These calculated values have been blurred a little, so none is exact.

Note that the approximate r2SCAN+rVV10 with HSE06 band edges valence band offset (HfNBr relative to PbI2) for PbI2 on HfNBr (remark: this method failed a lab check: barrier for holes) is about -0.07 eV.
Estimated E_seg per defect for the Ru (10-13) GB with C at both interstitial site 1 and the small-volume substitutional site (approximate r2SCAN): about 0.1 eV.
Approximate HSE06 puts the (+/3+) CTL above the VBM for the complex formed by oxygen-site carbon and hydrogen at an interstitial site (C_O–H_i) in bixbyite indium oxide (remark: the host may rearrange around C_O–H_i(+3)) at about 2.05 eV.
For the Se impurity occupying Si site 13 in the amorphous Ti0.50Si0.50 contact film on Si (sample 8, neighbouring atoms: 6 Ti and 1 Si), we find the approximate r2SCAN (VASP, relaxed) n-SBH change to be -0.05 eV.
When diffusion of the P_Si-V_Si complex in 4H-silicon carbide (q = +1) (remark: The program warned of excitonic_instability at the lowest form or on the highest hop, so an electronic state may not be the lowest; At the highest saddle the closed shell isn't the lowest electronic state; If the spin changes on the way, to 2 unpaired electrons, the barrier in r2SCAN could be as low as 5.53 eV; If the spin changes on the way, to 2 unpaired electrons, the barrier in HSE06 could be as low as 6.24 eV) is treated with approximate r2SCAN, the ΔEm for migration in the (0 0 1) plane is 5.53 eV.
Approximate r2SCAN with HSE06 band edges puts the barrier height ΦBn for a Fe contact to diamond (100) (remark: this method failed its lab check) at 3.8 eV.
